# Estimates from a network trained on simulations for real and hypothetical materials (not simulated directly)

P21/m ZrTe3(001) on F-43m BAs(110) by ML-r²SCAN+rVV10 → dipole potential step across the interface -0.16 eV
I4/mmm Pt2Si(100) on Cmcm BaCu4S3(010) by ML-r²SCAN+rVV10 → dipole potential step across the interface 2.61 eV
F-43m ZnS(100) on P63/mmc GaS(0001) by ML-r²SCAN+rVV10 → dipole potential step across the interface 0.72 eV
Ia-3 Sc2O3(110) deposited on Fm-3m PbTe(100) by ML-r²SCAN+rVV10 → dipole potential step across the interface -0.95 eV